Estimates from a network trained on simulations for materials that may not exist (not first-principles results)

With ML-HSE06, we obtain for monoclinic Ba2F4O3W [No. 9] an estimated energy gap of 5.40 eV.
Calculations on TlPdPS4 [I4/mcm] with ML-HSE06 yield an estimated energy gap of 1.98 eV.
Calculations on orthorhombic Hf9S12Se4Te2 [No. 72] with ML-HSE06 yield an estimated energy gap of 1.19 eV.
With ML-HSE06, we obtain for monoclinic C4H8CaO10P2 [No. 13] an estimated energy gap of 6.52 eV.
With ML-HSE06, we obtain for monoclinic Ba2O12P3V [No. 15] an estimated energy gap of 2.77 eV.
With ML-HSE06, we obtain for LaSbTe4 [Pc] an estimated energy gap of 0.25 eV.
Calculations on orthorhombic CdCu2SSe3Si [No. 31] with ML-HSE06 yield an estimated energy gap of 1.74 eV.
With ML-GW (G0W0 from r2SCAN), we obtain for Sc4Li2O9 [P21/c] an estimated energy gap of 6.23 eV.